Properties predicted by machine learning (not first-principles results)

At the ML-r²SCAN level, Zr<sub>2</sub>Al<sub>2</sub>Ga<sub>5</sub>Co<sub>17</sub> [Im-3m, cubic] shows an E<sub>form</sub> of -0.20 eV/atom.
According to ML-r²SCAN+rVV10 with HSE06 band edges, Si<sub>Al</sub> in chalcopyrite AgAlTe<sub>2</sub> (in the growth that favours it most) (remark: further charges may be stable) has a formation energy for E<sub>F</sub> in the middle of the band gap of 0.87 eV.
At the ML-PBEsol level, Tm<sub>5</sub>Pb<sub>3</sub>Sb(104) surface [Amm2, orthorhombic] shows an E<sub>surf</sub> of 1.05 J m⁻².
At the ML-r²SCAN+rVV10 level, CaLa<sub>2</sub>YBi<sub>4</sub>(100) surface [P2/m, monoclinic] shows a work function of 4.28 eV.
At the ML-r²SCAN level, Er<sub>2</sub>CoZn<sub>3</sub>(10-11) surface [P6<sub>3</sub>/mmc, hexagonal] shows an E<sub>surf</sub> of 1.40 J m⁻².
At the ML-r²SCAN+rVV10 level, C-terminated MoC (0001) (tungsten carbide type) covered by Cd (0001) (remark: this method failed a lab check) shows an ideal work of separation (W<sub>sep</sub>) of 2.18 J m⁻².
According to an ML model of the study of a defect (r²SCAN+rVV10, against HSE06's band edges), Pb<sub>Mg</sub> in Mg<sub>3</sub>Se<sub>2</sub>S [Cc, monoclinic] (remark: further charges may be stable) has a defect formation energy at mid-gap under the most favorable growth conditions of 1.02 eV.
At the ML-r²SCAN level, Ba<sub>4</sub>Ge<sub>7</sub>BiP<sub>13</sub> [R-3, rhombohedral] (temperature: 300) shows a r2SCAN-BTE orientationally averaged lattice thermal conductivity at room temperature in the isotopically pure limit of 1.01 W/mK.
At the ML-r²SCAN with HSE06 band edges level, V<sub>Mg</sub> in double perovskite Ba<sub>2</sub>MgTeO<sub>6</sub> (in the growth that favours it most) (remark: further charges may be stable) shows a formation energy for E<sub>F</sub> in the middle of the band gap of 1.25 eV.
According to an ML model of a dielectric-dependent hybrid + spin-orbit coupling, a β-Al<sub>1.25</sub>In<sub>0.25</sub>Ga<sub>0.5</sub>O<sub>3</sub>/β-Al<sub>1.25</sub>In<sub>0.5</sub>Ga<sub>0.25</sub>O<sub>3</sub> heterostructure, strained to β-Al<sub>0.5</sub>Ga<sub>1.5</sub>O<sub>3</sub> (001) (remark: this method failed a lab check) has a valence band discontinuity ΔE<sub>v</sub> (positive if higher in the first layer) of -0.16 eV.
According to ML-r²SCAN+rVV10 with HSE06 band edges, Pb(111) on LaAlO3(10−10) (rhombohedral perovskite structure) has an electron barrier height of 1.59 eV.
At the ML-HSE06 + spin-orbit coupling level, a CdSe<sub>0.1875</sub>S<sub>0.8125</sub>/Mg<sub>0.75</sub>Hg<sub>0.25</sub>S heterostructure, strained to Zn<sub>0.8125</sub>Mg<sub>0.1875</sub>Se (001) (remark: this method failed a lab check) shows a conduction band discontinuity ΔE<sub>c</sub> (positive if higher in the second layer) of 0.49 eV.
According to ML-r²SCAN with HSE06 band edges, Nb<sub>F</sub> in CsMgNi<sub>3</sub>B<sub>6</sub>F<sub>27</sub> [Cmc2<sub>1</sub>, orthorhombic] (remark: further charges may be stable) has a trap level E<sub>t</sub> − E<sub>v</sub> (-1/0) of 5.49 eV.
According to ML-r²SCAN+rVV10, quasi-harmonic to first order, Si<sub>3</sub>Ge<sub>2</sub> [R-3m, rhombohedral] has an average linear CTE at room temperature (r2SCAN) of 4.5 ppm/°C.
According to ML-r²SCAN with HSE06 band edges, TaV2 on AlN(0001) (remark: this method failed a lab check) has an electron barrier height of 2.91 eV.
According to ML-r²SCAN+U, Li<sub>2</sub>FeO<sub>2</sub> [Immm, orthorhombic] has a bulk modulus of 94 GPa.